Surrogate-model predictions

Formula & Space group & System & Theory & Remark & Result \\
\hline
monoclinic hafnium(IV) oxide & P2$_1$/c & defect pair of a copper substitutional on hafnium and an indium substitutional on hafnium (Cu$_{\mathrm{Hf}}$–In$_{\mathrm{Hf}}$) & surrogate hybrid DFT (HSE06) & - & pairing energy for (Cu$_{\mathrm{Hf}}$-In$_{\mathrm{Hf}}$)$^{4-}$ formed from Cu$_{\mathrm{Hf}}^{3-}$ + In$_{\mathrm{Hf}}^{-}$ (positive if bound) -0.4 eV \\
wurtzite AlN & P63mc & As on N's site next to Mo on Al's site & ML-predicted hybrid DFT (HSE06) & shallow levels aren't counted & acceptor ionization energy (-/0) 4.55 eV \\
InGaZnO4 & P2/m & Na on Zn's site next to Ti on In's site, an ordered alloy & surrogate hybrid DFT (HSE06) & shallow levels aren't counted & donor ionization energy (0/+) 2.83 eV \\
4H-carborundum & - & defect pair of antisite carbon on the silicon sublattice and a manganese interstitial defect (C$_{\mathrm{Si}}$–Mn$_{\mathrm{i}}$) & ML-estimated hybrid DFT (HSE06) & shallow levels aren't counted & donor level (0/+) above E$_v$ 2.37 eV \\
m-zirconium(IV) oxide & - & defect pair of a manganese interstitial defect and interstitial oxygen (Mn$_{\mathrm{i}}$–O$_{\mathrm{i}}$) & ML-predicted hybrid DFT (HSE06) & shallow levels aren't counted & double acceptor level (2-/-) above E$_v$ 4.05 eV \\
gallium mononitride & - & defect pair of an arsenic substitutional on nitrogen and an yttrium substitutional on gallium (As$_{\mathrm{N}}$–Y$_{\mathrm{Ga}}$) & surrogate hybrid DFT (HSE06) & shallow levels aren't counted & donor level (0/+) above E$_v$ 0.62 eV \\
corundum (aluminum(III) oxide) & - & defect pair of a beryllium substitutional on aluminum and a nitrogen substitutional on oxygen (Be$_{\mathrm{Al}}$–N$_{\mathrm{O}}$) & surrogate hybrid DFT (HSE06) & - & pairing energy for (Be$_{\mathrm{Al}}$-N$_{\mathrm{O}}$)$^{2+}$ formed from Be$_{\mathrm{Al}}^{0}$ + N$_{\mathrm{O}}^{2+}$ (positive if bound) 2.89 eV \\
2H-moly disulfide & - & defect pair of a carbon substitutional on sulfur and a gallium substitutional on molybdenum (C$_{\mathrm{S}}$–Ga$_{\mathrm{Mo}}$) & estimated hybrid DFT (HSE06) & - & pairing energy for (C$_{\mathrm{S}}$-Ga$_{\mathrm{Mo}}$)$^{3-}$ formed from C$_{\mathrm{S}}^{-}$ + Ga$_{\mathrm{Mo}}^{2-}$ (positive if bound) -0.18 eV \\
ceria (ceric oxide) & Fm$\bar{3}$m & defect pair of a gallium substitutional on cerium and a lutetium substitutional on cerium (Ga$_{\mathrm{Ce}}$–Lu$_{\mathrm{Ce}}$) & surrogate hybrid DFT (HSE06) & - & pairing energy for (Ga$_{\mathrm{Ce}}$-Lu$_{\mathrm{Ce}}$)$^{0}$ formed from Ga$_{\mathrm{Ce}}^{0}$ + Lu$_{\mathrm{Ce}}^{0}$ (positive if bound) 0.87 eV \\
beta-Ga2O3 & C2/m & La on Ga's site next to N on O's site & ML-estimated hybrid DFT (HSE06) & - & pairing energy for (La$_{\mathrm{Ga}}$-N$_{\mathrm{O}}$)$^{3+}$ formed from La$_{\mathrm{Ga}}^{0}$ + N$_{\mathrm{O}}^{3+}$ (positive if bound) -0.09 eV \\
hafnium zirconate & Pc & defect pair of an indium substitutional on hafnium and a zirconium vacancy defect (In$_{\mathrm{Hf}}$–Vac$_{\mathrm{Zr}}$), an ordered alloy & estimated hybrid DFT (HSE06) & shallow levels aren't counted & donor level (0/+) above E$_v$ 0.74 eV \\
diindium trioxide & Ia$\bar{3}$ & cobalt diffusing interstitially, bixbyite, q = 0 & estimated DFT (r2SCAN) & - & migration barrier 0.63 eV \\
hexagonal lanthanum sesquioxide & - & defect pair of an yttrium substitutional on lanthanum and a nickel interstitial defect (Y$_{\mathrm{La}}$–Ni$_{\mathrm{i}}$) & ML-estimated hybrid DFT (HSE06) & - & pairing energy for (Y$_{\mathrm{La}}$-Ni$_{\mathrm{i}}$)$^{+}$ formed from Y$_{\mathrm{La}}^{0}$ + Ni$_{\mathrm{i}}^{+}$ (positive if bound) 0.25 eV \\
sinoite (disilicon dinitride oxide) & - & defect pair of an arsenic substitutional on silicon and a lithium substitutional on silicon (As$_{\mathrm{Si}}$–Li$_{\mathrm{Si}}$) & ML-estimated hybrid DFT (HSE06) & - & pairing energy for p-type limit, E$_F$ = E$_v$ (positive if bound) 0.15 eV \\
rutile tin(IV) oxide & - & defect pair of a fluorine substitutional on oxygen and a lanthanum substitutional on tin (F$_{\mathrm{O}}$–La$_{\mathrm{Sn}}$) & ML-predicted hybrid DFT (HSE06) & shallow levels aren't counted & donor level (0/+) above E$_v$ 0.47 eV \\
elemental silicon & - & defect pair of a substitutional phosphorus impurity and a lithium interstitial defect (P$_{\mathrm{Si}}$–Li$_{\mathrm{i}}$) & ML-predicted hybrid DFT (HSE06) & - & pairing energy for (P$_{\mathrm{Si}}$-Li$_{\mathrm{i}}$)$^{2+}$ formed from P$_{\mathrm{Si}}^{+}$ + Li$_{\mathrm{i}}^{+}$ (positive if bound) -0.55 eV \\
zinc-blende GaAs & F-43m & F on As's site next to interstitial vanadium (V, which isn't a vacancy) & estimated hybrid DFT (HSE06) & shallow levels aren't counted & donor level (0/+) above E$_v$ 0.76 eV \\
zinc monoxide & - & defect pair of a germanium substitutional on zinc and interstitial oxygen (Ge$_{\mathrm{Zn}}$–O$_{\mathrm{i}}$) & estimated hybrid DFT (HSE06) & - & pairing energy for (Ge$_{\mathrm{Zn}}$-O$_{\mathrm{i}}$)$^{+}$ formed from Ge$_{\mathrm{Zn}}^{+}$ + O$_{\mathrm{i}}^{0}$ (positive if bound) 0.35 eV \\
quartz (silicon(IV) oxide) & P3$_2$21 & defect pair of a zinc substitutional on silicon and a copper interstitial defect (Zn$_{\mathrm{Si}}$–Cu$_{\mathrm{i}}$) & ML-estimated hybrid DFT (HSE06) & - & pairing energy for (Zn$_{\mathrm{Si}}$-Cu$_{\mathrm{i}}$)$^{+}$ formed from Zn$_{\mathrm{Si}}^{0}$ + Cu$_{\mathrm{i}}^{+}$ (positive if bound) 3.22 eV \\
wurtzite beryllium monoxide & P6$_3$mc & defect pair of a nitrogen substitutional on oxygen and a scandium substitutional on beryllium (N$_{\mathrm{O}}$–Sc$_{\mathrm{Be}}$) & ML-hybrid DFT (HSE06) & - & pairing energy for (N$_{\mathrm{O}}$-Sc$_{\mathrm{Be}}$)$^{+}$ formed from N$_{\mathrm{O}}^{0}$ + Sc$_{\mathrm{Be}}^{+}$ (positive if bound) 0.3 eV \\
rhombohedral LaAlO3 & R-3c & P on La's site next to Si on La's site & surrogate hybrid DFT (HSE06) & - & pairing energy for (P$_{\mathrm{La}}$-Si$_{\mathrm{La}}$)$^{-}$ formed from P$_{\mathrm{La}}^{2-}$ + Si$_{\mathrm{La}}^{+}$ (positive if bound) 1.29 eV \\